Estimated by a model fitted to DFT

With estimated r2SCAN+rVV10, we obtain for Fm-3m VN(100) on Pca21 PtGeSe(010) (remark: this method failed a lab check: work of separation) an interfacial work of separation of 1.3 J/m². With estimated r2SCAN+rVV10, we obtain for P2_1/m HfS3(001) covered by R-3m PdCoO2(01-12) (remark: this method failed a lab check: work of separation) an interfacial work of separation of 0.5 J/m². Calculations on F-43m InP(100) covered by P4/nmm TmOI(001) with estimated r2SCAN+rVV10 yield an interfacial work of separation of 0.2 J/m². With estimated r2SCAN+rVV10, we obtain for Pm-3m MgAu(111) on P63/mmc Sm(0001) an interfacial work of separation of 2.4 J/m². With estimated r2SCAN+rVV10, we obtain for P-3m1 MgI2(0001) covered by Fm-3m Rb2SnCl6(111) an interfacial work of separation of 0.2 J/m². With estimated r2SCAN+rVV10, we obtain for Pnma Ni2Si(001) on Fm-3m Yb(111) an interfacial work of separation of 2.9 J/m². With estimated r2SCAN+rVV10, we obtain for Fd-3m ZrW2(110) covered by P6/mmm YB2(10-10) an interfacial work of separation of 6.4 J/m². Calculations on I-42m Cu2HgGeS4(110) on R3m KBrO3(11-20) with estimated r2SCAN+rVV10 yield an interfacial work of separation of 0.5 J/m². Calculations on Pmmn Cu3Sn(100) on P4/mmm CoPt(101) with estimated r2SCAN+rVV10 yield an interfacial work of separation of 3.4 J/m². With estimated r2SCAN+rVV10, we obtain for Fm-3m ScSb(100) covered by Cmcm LaRh(010) an interfacial work of separation of 1.4 J/m². With estimated r2SCAN+rVV10, we obtain for Fm-3m Al(111) on P4132 Nb3Al2C(100) an interfacial work of separation of 3.3 J/m². Calculations on P6_3/mmc Be(10-11) covered by P6/mmm MgB2(10-10) with estimated r2SCAN+rVV10 yield an interfacial work of separation of 3.6 J/m².